A fitted model's guesses for known or invented materials.

As2 H1 O7 V1 [Fmmm, #69] by ML-hybrid DFT (HSE06) → predicted band gap 3.44 eV
Mg1 Rh5 [Cmmm, #65] by ML-DFT (r2SCAN) → incompressibility 217 GPa
silver indium sulfide(010) [Cm, #8] by ML-DFT (r2SCAN) → IP 5.89 eV
Ag1 F4 Ni1 [P21/c, #14] by ML-DFT (r2SCAN) → conduction-band effective mass 4.2 m0
Ba0.5Sr0.5Zr0.25Ge0.75O3/BiIn0.5Ga0.5O3, pseudomorphic on SrTiO3(001) by an ML model of a dielectric-dependent hybrid with spin–orbit coupling (remark: this method failed a lab check) → conduction-band offset (BiGa0.5In0.5O3 minus Ba0.5Sr0.5Zr0.25Ge0.75O3) 0.17 eV
Ca2N/1L SnO by ML-r2SCAN+rVV10 → rigid work of separation 1.30 J m⁻²
Ba6PdAl2Ag [R3] by ML-DFT (r2SCAN) → predicted band gap 0.00 eV
a-Al0.8Zr0.16Ti0.04O1.6 by ML-DFT (r2SCAN) (remark: a learned potential made the glass) → εs 11.3
Au1 Pt4 Th5 [P3m1, #156] by ML-hybrid DFT (HSE06) → predicted band gap 0.00 eV
NaCuAg6S4 [Fd-3m] by ML-DFT (r2SCAN) → ε_inf 7.52
amorphous hafnium silicon oxynitride (Si/(Hf+Si) = 0.17, N/(N+O) = 0.14) by ML-r2SCAN+rVV10 (remark: a learned potential made the glass) → elastic modulus (E) 143 GPa
Sc3Co4Ga2 [C2/m] by ML-DFT (r2SCAN) → formation energy -0.34 eV per atom
Au1 Pd2 Sr1 [R-3m, #166] by ML-DFT (r2SCAN) → resistivity ρ at 300 K 16.7 uOhm cm
Al1 Ni3 Ti2(10-10) [P63/mmc, #194] by ML-DFT (r2SCAN) → vacuum work function 4.09 eV
HfSiS/1L GaS by ML-r2SCAN+rVV10 → rigid work of separation 0.25 J m⁻²
a-Ti0.46Y0.42Al0.12O1.73 by ML-DFT (r2SCAN) (remark: a learned potential made the glass) → εs 21.4
Ba1 Na2 P2 [I4/mmm, #139] by ML-hybrid DFT (HSE06) → predicted band gap 0.90 eV
As17 B1 Bi1 In16 Sb1 [P4mm, #99] by ML-hybrid DFT (HSE06) → predicted band gap 0.14 eV
Ni2P/AlP(001) by ML-r2SCAN with HSE06 band edges (remark: this method failed a lab check) → Schottky barrier height for electrons 0.81 eV
Cu2 Ti1 Zn3 [P63/mmc, #194] by ML-DFT (r2SCAN) → G 59 GPa
As15 S5 Sc18 Te4 Zr3 [I-4m2, #119] by ML-r2SCAN+rVV10 → G 55 GPa
Ga1 O2 Ru4 Se1 [P2/m, #10] by ML-DFT (r2SCAN) → plasma frequency 3.91 eV
a-Si0.64La0.26Ti0.1O1.87 by ML-hybrid DFT (HSE06) (remark: a learned potential made the glass) → predicted E_gap (incl. tail states) 4.98 eV
Ta3Re2B2 [Cmmm], (061) surface by ML-DFT (r2SCAN) → specific surface energy 3.57 J m⁻²